Estimated by a model fitted to DFT

Crystal & Functional & Remark & Separation work [J m-2] \\
\hline
IrO2 (100) on top of HfIr3 (110) & surrogate r2SCAN+rVV10 & - & 3.7 \\
TiNiSn (110) on top of ZnIn2Te4 (100) & surrogate r2SCAN+rVV10 & - & 1.6 \\
CoPt (100) on top of BaAg5 (11-21) & surrogate r2SCAN+rVV10 & - & 2.6 \\
PtSn2 (110) on top of CuAu (001) & surrogate r2SCAN+rVV10 & - & 2.3 \\
Nb (110) on top of PtGe2 (101) & surrogate r2SCAN+rVV10 & - & 3.6 \\
SrSn (010) on top of Ti (10-11) & surrogate r2SCAN+rVV10 & - & 1.5 \\
NbPd3 (112) on top of MgPdF6 (01-12) & surrogate r2SCAN+rVV10 & this method failed a lab check: work of separation & 3.5 \\
Ti3AlC2 (0001) on top of ZnSnP2 (110) & surrogate r2SCAN+rVV10 & this method failed a lab check: work of separation & 3.1 \\
AgBr (110) on top of cubic CdS (100) & surrogate r2SCAN+rVV10 & - & 0.8 \\
CaF2 (110) on top of SnTe (110) & surrogate r2SCAN+rVV10 & - & 0.3 \\
Au (100) on top of CaNb2O4 (100) & surrogate r2SCAN+rVV10 & this method failed a lab check: work of separation & 1.6 \\
Cu (110) on top of CaCl2 (110) & surrogate r2SCAN+rVV10 & this method failed a lab check: work of separation & 0.5 \\